Estimated by a model fitted to DFT

α-calcium fluoride, complex formed by a Mg-for-Ca substitution and a Mg-for-Ca substitution; ML-estimated HSE (remark: shallow levels aren't counted); transition level above valence band (-1/-2) 9.36 eV
bixbyite indium oxide, complex formed by a Ca-for-In substitution and an interstitial H atom; estimated HSE (remark: shallow levels aren't counted); transition level below conduction band (+1/0) 2.27 eV
rhombohedral lithium tantalate, interstitial Sn diffusion, q = 0; surrogate r²SCAN; migration barrier 1.06 eV
zinc-blende boron arsenide, Nb–vacancy pair moving on the B sublattice, q = 0; surrogate r²SCAN; migration barrier 3.82 eV
gallium antimonide, interstitial Hf diffusion, q = 0; estimated HSE; migration barrier 1.36 eV
monoclinic hafnium oxide, complex formed by a Na-for-Hf substitution and an interstitial vanadium atom; ML-predicted HSE (remark: shallow levels aren't counted); transition level below conduction band (+2/0) 4.83 eV
zinc oxide, complex formed by a Hf-for-Zn substitution and an interstitial Be atom; ML-predicted HSE; binding energy (positive if they attract) (Fermi level at the conduction band's bottom) -0.81 eV
hexagonal boron nitride, complex formed by a C-for-B substitution and an interstitial Mn atom; ML-estimated HSE; binding energy (positive if they attract) (Fermi level at mid-gap) 0.59 eV
beta-gallium oxide, complex formed by a Ba-for-Ga substitution and a Mg-for-Ga substitution; ML-HSE; binding energy (positive if they attract) (between neutral defects) 0.96 eV
diamond-cubic Ge (space group Fd-3m), Al on Ge's site next to interstitial C; surrogate HSE (remark: shallow levels aren't counted); transition level above valence band (0/-1) 0.45 eV
anatase TiO2 (space group I41/amd), Hf on Ti's site next to Re on Ti's site; ML-HSE (remark: shallow levels aren't counted); transition level below conduction band (+2/+1) 0.61 eV
wurtzite GaN (space group P63mc), Hf on Ga's site next to Li on Ga's site; ML-HSE (remark: shallow levels aren't counted); transition level above valence band (+1/0) 0.13 eV
gallium phosphide, complex formed by an As-for-P substitution and a C-for-Ga substitution; ML-estimated HSE; binding energy (positive if they attract) (As_P(0) + C_Ga(-1) → As_P–C_Ga(-1)) 0.74 eV
aluminum arsenide, complex formed by a Ga-for-Al substitution and an interstitial Li atom; ML-estimated HSE; binding energy (positive if they attract) (Fermi level at the conduction band's bottom) 0.05 eV
zinc-blende SiGe (space group F-43m), Ga on Ge's site next to Mg on Ge's site, an ordered alloy; ML-HSE; binding energy (positive if they attract) (between neutral defects) 0.41 eV
ordered zinc-blende As₂GaIn, interstitial Bi diffusion, q = +3; ML-estimated r²SCAN; migration barrier 1.16 eV